Compound & Symmetry & System & Theory & Remark & Result \\
\hline
Pd & - & Sn in dilute solid solution & ML-r2SCAN meta-GGA & - & heat of solution from its element -2.0 eV \\
β-Ga2O3/β-AlGaO3 on β-Al1.5Ga0.5O3(−201) & - & - & an ML model of a dielectric-dependent hybrid with spin–orbit coupling & this method failed a lab check & hole barrier from the first layer into the second 0.2 eV \\
Mg2Mn2B48C9 & R-3m & - & ML-r²SCANh & - & predicted band gap 2.0 eV \\
cesium potassium lanthanum bromide (Cs$_2$KLaBr$_6$) & #14 & - & ML-r²SCAN+rVV10 & without LO-TO splitting & highest zone-center phonon frequency 184 cm-1 \\
Al0.875Ga0.125N/In0.0625Al0.9375N on Al0.375Ga0.625N(0001) & - & - & ML-HSE06 with spin–orbit coupling & this method failed a lab check & hole barrier from the first layer into the second 0.0 eV \\
PtTe$_2$/GeS monolayer contact & - & - & ML-r²SCAN+rVV10 with HSE06 band edges & this method failed a lab check & electron barrier 1.2 eV \\
potassium neptunium plutonium sulfide (K$_4$NpPu$_3$S$_8$) & #161 & - & ML-HSE06 hybrid DFT & - & electronic permittivity 5.2 \\
Ba-Hf-Zn compound Ba$_2$Hf$_5$Zn$_3$ & #47 & - & ML-r2SCAN meta-GGA & - & plasma frequency 2.6 eV \\